Y2MgIr3Si4 (space group I4_1md) by ML-r2SCAN meta-GGA -> intraband plasma frequency 3.9 eV
Y6Ga2Al (space group P-62m) by ML-r2SCAN meta-GGA -> intraband plasma frequency 2.2 eV
Ca2AuAs (space group Amm2) by ML-r2SCAN+rVV10 -> intraband plasma frequency 1.1 eV
TaSi2BRh3W2 (space group Cmcm) by ML-r2SCAN meta-GGA -> intraband plasma frequency 3.0 eV
Pu4PI5 (space group C2/m) by ML-r2SCAN+rVV10 -> intraband plasma frequency 0.5 eV
Sc7In2Hg2O3 (space group C2/m) by ML-r2SCAN meta-GGA -> intraband plasma frequency 2.3 eV
Pd3Se2 (space group R-3m) by ML-r2SCAN, from the Fermi surface -> average unscreened plasma frequency 4.6 eV
Ti7SnO2 (space group P4/mmm) by ML-r2SCAN meta-GGA -> intraband plasma frequency 2.4 eV
FeRu5Al6 (space group P-62m) by ML-r2SCAN meta-GGA -> intraband plasma frequency 3.6 eV
Ti2MoCrB8 (space group R3m) by ML-r2SCAN meta-GGA -> intraband plasma frequency 3.4 eV
Ca5Y10AlAg8 (space group C2) by ML-r2SCAN meta-GGA -> intraband plasma frequency 1.8 eV
Cr2NbPt4Cu (space group P4mm) by ML-r2SCAN meta-GGA -> intraband plasma frequency 3.6 eV